Estimated by a model fitted to DFT

| compound | symmetry | case | theory | remark | result |
|---|---|---|---|---|---|
| ferroelectric orthorhombic hafnium(IV) oxide | - | silicon–chromium defect pair (Si$_{Hf}$–Cr$_{i}$) | ML-HSE | shallow levels aren't counted | acceptor ionization energy (-1/0) 4.82 eV |
| indium gallium zinc oxide (InGaZnO$_4$) | No. 10 | vacancy–vacancy defect pair (V$_{Ga}$–V$_{In}$), an ordered alloy | surrogate HSE | - | binding energy of the complex for (V$_{Ga}$-V$_{In}$)′′′ from V$_{Ga}^{×}$ + V$_{In}$′′′ (positive means attraction) 0.59 eV |
| diamond cubic Si | Fd-3m | interstitial Cu next to interstitial N | ML-estimated HSE | - | binding energy of the complex for neutral defects (positive means attraction) 1.65 eV |
| zinc-blende ZnTe | - | pair made of a B-for-Zn substitution and the Zn self-interstitial | estimated HSE | - | binding energy of the complex for (B$_{Zn}$-Zn$_{i}$)$^{•••}$ from B$_{Zn}^{•}$ + Zn$_{i}^{••}$ (positive means attraction) -0.37 eV |
| germanium (Ge) | No. 227 | interstitial chlorine diffusion, diamond-cubic, 1- charge state | ML-predicted r²SCAN | - | migration barrier 1.17 eV |
| wurtzite GaN | P63mc | K on Ga's site next to a vacancy of N | ML-HSE | - | binding energy of the complex for (K$_{Ga}$-V$_{N}$)′ from K$_{Ga}$′′ + V$_{N}^{•}$ (positive means attraction) 2.58 eV |
| ordered Hf$_{0.5}$Zr$_{0.5}$O$_2$ | No. 7 | magnesium–vacancy defect pair (Mg$_{Zr}$–V$_{Zr}$), an ordered alloy | ML-HSE | - | binding energy of the complex for (Mg$_{Zr}$-V$_{Zr}$)$^{×}$ from Mg$_{Zr}^{×}$ + V$_{Zr}^{×}$ (positive means attraction) 1.57 eV |
| 4H-SiC | P63mc | In on C's site next to interstitial Li | estimated HSE | shallow levels aren't counted | (0/+1) level relative to the valence band maximum 1.11 eV |